Machine-learning estimates, not calculations

We ran ML-HSE06 on In on Zn's site next to interstitial N in wurtzite ZnO (space group P63mc) and found that its binding energy of the complex (EF at the VBM, energy cost of separating the pair) is -1.07 eV. When C migration by the vacancy mechanism in ZrSiO4 (space group I41/amd) (zircon-type, on O's site, paired with a vacancy of O, charge +2) is calculated with estimated r2SCAN, the migration barrier is 2.33 eV. We ran ML-predicted HSE06 on Re on Ga's site next to a vacancy of Ga in wurtzite GaN (space group P63mc) and found that its binding energy of the complex (Re(Ga) (q = +2) + V(Ga) (q = -1) → (Re(Ga)-V(Ga)) (q = +1), energy cost of separating the pair) is 2.4 eV. When the complex formed by a Ga interstitial and an O vacancy (Gaᵢ–V(O)) in β-gallium(III) oxide is calculated with ML-estimated HSE06 (remark: shallow levels aren't counted), the (3+/5+) CTL above the VBM is 1.47 eV. We ran ML-estimated HSE06 on F on P's site next to Zr on Ga's site in zinc-blende GaP (space group F-43m) and found that its binding energy of the complex (F(P) (q = -1) + Zr(Ga) (q = 0) → (F(P)-Zr(Ga)) (q = -1), energy cost of separating the pair) is 1.86 eV. We ran surrogate HSE06 on the complex formed by Si at the Hf position and As at the Hf position (SiHf–AsHf) in monoclinic hafnia (remark: shallow levels aren't counted) and found that its (−/+) CTL above the VBM is 3.35 eV. We ran ML-estimated HSE06 on the complex formed by an interstitial N atom and F at the P position (Nᵢ–F(P)) in ZB indium(III) phosphide (remark: shallow levels aren't counted) and found that its (0/+) CTL above the VBM is 1.32 eV. We ran estimated HSE06 on the complex formed by C at the Si position and Ba at the Si position (CSi–BaSi) in alpha-quartz silicon dioxide (space group P3₂21, no. 154) and found that its binding energy of the complex (Ba(Si) (q = +1) + C(Si) (q = +1) → (Ba(Si)-C(Si)) (q = +2), energy cost of separating the pair) is 1.96 eV. We ran estimated r2SCAN on Znᵢ diffusion in bixbyite indium(III) oxide (space group Ia3̄, no. 206) (q=0) and found that its migration barrier is 1.06 eV. When Ga on Si's site next to Si on N's site in beta-Si3N4 (space group P63/m) is calculated with ML-HSE06, the binding energy of the complex (Ga(Si) (q = 0) + Si(N) (q = +2) → (Ga(Si)-Si(N)) (q = +2), energy cost of separating the pair) is 3.4 eV. We ran ML-predicted HSE06 on the complex formed by Zn at the Sn position and Cl at the O position (ZnSn–ClO) in cassiterite (stannic oxide) (remark: shallow levels aren't counted) and found that its (0/+) CTL above the VBM is 0.66 eV. When the complex formed by S at the O position and In at the Hf position (SO–InHf) in ordered Hf₀.₅Zr₀.₅O₂ (space group Pc, no. 7) (an ordered alloy) is calculated with ML-HSE06, the binding energy of the complex (EF at the CBM, energy cost of separating the pair) is 0.37 eV. When the complex formed by an interstitial F atom and Li at the Si position (Fᵢ–Li(Si)) in 4H-silicon carbide is calculated with surrogate HSE06, the binding energy of the complex (Li(Si) (q = -1) + Fᵢ (q = +1) → (Li(Si)-Fᵢ) (q = 0), energy cost of separating the pair) is 2.91 eV. We ran surrogate HSE06 on the complex formed by an O vacancy and Se at the O position (VO–SeO) in sapphire (aluminum oxide) and found that its binding energy of the complex (Se(O) (q = 0) + V(O) (q = 0) → (Se(O)-V(O)) (q = 0), energy cost of separating the pair) is 0.72 eV. When B on Mg's site next to Cl on O's site in MgO (space group Fm-3m) is calculated with ML-HSE06, the binding energy of the complex (EF at midgap, energy cost of separating the pair) is 0.65 eV. When the complex formed by W at the Zr position and Ge at the Zr position (WZr–GeZr) in m-zirconium dioxide is calculated with ML-estimated HSE06 (remark: shallow levels aren't counted), the (+/2+) CTL above the VBM is 3.14 eV. When Pdᵢ diffusion in tetragonal stannous oxide (space group P4/nmm, no. 129) (q=+3) is calculated with ML-predicted r2SCAN, the migration barrier is 0.94 eV. When the complex formed by an interstitial Ni atom and an interstitial Co atom (Niᵢ–Coᵢ) in wurtzite aluminum nitride (space group P6₃mc, no. 186) is calculated with estimated HSE06, the binding energy of the complex (Coᵢ (q = +1) + Niᵢ (q = 0) → (Coᵢ-Niᵢ) (q = +1), energy cost of separating the pair) is 0.4 eV. We ran ML-estimated HSE06 on O on Sb's site next to interstitial H in zinc-blende GaSb (space group F-43m) (remark: shallow levels aren't counted) and found that its (0/2+) CTL above the VBM is 0.06 eV. We ran ML-estimated HSE06 on Bi on Si's site next to a vacancy of Si in zinc-blende SiGe (space group F-43m) (an ordered alloy) (remark: shallow levels aren't counted) and found that its (2−/−) CTL above the VBM is 0.84 eV. We ran estimated r2SCAN on Sbᵢ diffusion in rhombohedral lithium tantalate (space group R3c, no. 161) (q=+5) and found that its migration barrier is 2.84 eV. We ran estimated r2SCAN on migration of the Cr(C)–V(C) pair in rock-salt titanium monocarbide (space group Fm3̄m, no. 225) and found that its migration barrier is 4.55 eV. We ran surrogate HSE06 on the complex formed by an interstitial K atom and Al at the Ti position (Kᵢ–Al(Ti)) in anatase titania (space group I4₁/amd, no. 141) and found that its binding energy of the complex (Al(Ti) (q = -1) + Kᵢ (q = +1) → (Al(Ti)-Kᵢ) (q = 0), energy cost of separating the pair) is 0.32 eV. When Zn on Y's site next to a vacancy of O in cubic Y2O3 (space group Ia-3) is calculated with ML-estimated HSE06 (remark: shallow levels aren't counted), the (0/+) CTL above the VBM is 3.68 eV.